| compound | theory | remark | elastic modulus [GPa] |
|---|---|---|---|
| melt-quenched amorphous 62HfO2-13.3La2O3-13.3Al2O3-11.4TiO2 (mol%) | ML-r²SCAN+rVV10 | a learned potential made the glass | 123 |
| melt-quenched amorphous Ge52Mg10Se38 | ML-r²SCAN+rVV10 | a learned potential made the glass | 47.9 |
| melt-quenched amorphous Al0.44Mg0.2Si0.21Ba0.15O0.715N0.477 | ML-r²SCAN+rVV10 | a learned potential made the glass | 120 |
| amorphous Ir79Ga16In5 oxide | ML-r²SCAN+rVV10 | a learned potential made the glass | 89 |
| melt-quenched amorphous Si0.76Al0.24O1.511N0.246 | ML-r²SCAN+rVV10 | a learned potential made the glass | 99 |
| a-Al57P14Hf24Si5 | ML-r2SCAN meta-GGA | a learned potential made the glass; the modulus is about 15% above a fully relaxed glass's | 123 |
| a-Ti82B9Fe9 | ML-r2SCAN meta-GGA | a learned potential made the glass; the modulus is about 15% above a fully relaxed glass's | 99 |
| amorphous Ga49Sn30Zn21 oxide | ML-r²SCAN+rVV10 | a learned potential made the glass | 119 |
| amorphous Ge32Sn49Te19 | ML-r²SCAN+rVV10 | a learned potential made the glass | 45.6 |
| melt-quenched amorphous 41.3GeO2-18.7Al2O3-14.7La2O3-25.3ZrO2 (mol%) | ML-r²SCAN+rVV10 | a learned potential made the glass | 98 |
| melt-quenched amorphous Ag27Se41Si32 | ML-r²SCAN+rVV10 | a learned potential made the glass | 38.8 |
| melt-quenched amorphous 30Al2O3-40SnO2-12.9In2O3-17.1ZrO2 (mol%) | ML-r²SCAN+rVV10 | a learned potential made the glass | 137 |